Machine-learning estimates, not calculations

At the estimated r2SCAN+rVV10 level, the Hf(101̄1)/CdGeAs₂(100) interface (remark: this method failed a lab check: work of separation) shows a work of separation of 3.02 J/m².
At the estimated r2SCAN+rVV10 level, the V₂GaC(0001)/hexagonal Si₃N₄(0001) interface (remark: this method failed a lab check: work of separation) shows a work of separation of 4.35 J/m².